Estimates, from a fitted model

For each compound: ML-estimated band gap [eV]; ML-estimated rigidity modulus [GPa]; ML-estimated melting point [K]; ML-estimated tensile modulus [GPa]; ML-estimated highest zone-center phonon frequency [cm-1]
Li3LaO4 | 4.19, 52, 1600, 130, 690
Ho2Pb2O7 | 2.83, 75, 1800, 190, 676
Be0.06Zn2.94Sb2 | 0.62, 20.8, 890, 55, 295
CaSrZnTeO6 | 4.17, 62, 1800, 160, 757
KCd3.8Mg0.2Ga5Se12 | 2.24, 16.4, 1200, 43, 297
Be0.95Sr0.05Al2O4 [#62] | 8.87, 152, 2100, 370, 920
Zr0.95Ti0.05O2 | 4.66, 92, 2500, 240, 751
LiVSrO4 | 3.55, 35.2, 1500, 90, 905
Sc2Te4Ge2Se | 0.52, 22.1, 1200, 55, 251
CsSbP2Se6 | 2.10, 8.7, 810, 22, 448
SrCoSO | 1.38, 33.8, 1700, 90, 595
KBi2MoF6 [Fm-3m] | 1.82, 15.6, 830, 39, 492
Ge0.06Ba0.94S | 3.32, 25.3, 2000, 64, 218
MoO0.4Se1.6 | 1.53, 34.1, 1400, 80, 561
Al1.54In0.46Se3 [#169] | 2.84, 18.9, 1300, 49, 420
ScAg(CrN3)2 | 1.25, 59, 1400, 150, 994